Values estimated by a neural network (not simulated directly).

Task: estimate the ML-r2SCAN with HSE06 band edges result for the ReO3/AlGaSb2(001) interface (remark: this method failed a lab check).
Answer: Schottky barrier height for electrons 0.9 eV